| formula | space group | theory | optical dielectric constant |
|---|---|---|---|
| cubic Ho3Li3GeS10 | Fd-3m | ML-HSE06 | 5.8 |